According to ML-r2SCAN+rVV10, I4/mmm In(101) on Pnnm RuSb2(110) (remark: this method failed a lab check) has a work of separation of 1.24 J/m².
According to ML-r2SCAN+rVV10, SnO$_2$(100) with an Al$_3$Sc(111) overlayer (remark: this method failed a lab check) has a work of separation of 2.87 J/m².
At the ML-DFT (r2SCAN) level, RuO2 on Ga2AsP(001) shows an interface energy of -1.68 J/m².
At the ML-r2SCAN+rVV10 level, CdF$_2$(111) with a Cu(001) overlayer (remark: this method failed a lab check) shows a work of separation of 0.85 J/m².
At the ML-DFT (r2SCAN) level, CaSi on Ga2AsSb(110) shows an interface energy of -0.34 J/m².
According to ML-r2SCAN+rVV10, the (110) surface of Cs2ReTe3Cl8 (P42/mcm) has a surface energy of 0.19 J/m².
At the ML-r2SCAN+rVV10 level, orthorhombic ordered Hf$_{0.75}$Zr$_{0.25}$Bi (No. 59) shows a shear modulus of 36.8 GPa.
At the ML-hybrid DFT (HSE06) level, hexagonal Be1 Hg2 P2 (No. 194) shows a predicted band gap of 0.00 eV.
According to ML-hybrid DFT (HSE06), MgBeSi2N4 (I-4) has a predicted band gap of 4.70 eV.
According to ML-DFT (r2SCAN), tetragonal Au1 La1 Sr1 Zn1 (No. 99) has a plasma frequency of 3.78 eV.
At the ML-r2SCAN+rVV10 level, monoclinic MoO$_2$(010)/cubic RbCl(100), fit 2 (remark: this method failed a lab check) shows a work of separation of 0.24 J/m².
At the ML-r2SCAN+rVV10 with HSE06 band edges level, R-3m Y2C(0001) on R-3c GaBO3(10-11) (remark: this method failed a lab check) shows an electron barrier of 1.03 eV.